Machine-learning estimates, not calculations

Within ML-predicted r2SCAN+rVV10, bcc V(100) on hexagonal Cd(10-11) is found to have a work of separation per unit area of 2.8 J/m^2.

antiperovskite Sr3BiN(110) on cubic C(100) was studied in ML-predicted r2SCAN+rVV10, where its work of separation per unit area equals 1.4 J/m^2.

Within ML-predicted r2SCAN+rVV10, P42/mnm NiF2(100) on P42/mnm MgTa2O6(100) is found to have a work of separation per unit area of 2.3 J/m^2.

Within ML-predicted r2SCAN+rVV10, rhombohedral PdCoO2(0001) on rhombohedral CdCl2(0001) (remark: this method failed a lab check: work of separation) is found to have a work of separation per unit area of 1.2 J/m^2.